Estimated by a model fitted to DFT

We ran estimated r2SCAN+rVV10 on Ga(010) on B-terminated ScB2(0001) (remark: this method has passed no lab check, and failed one on pairs that react) and found that its work of separation is 3.13 J/m².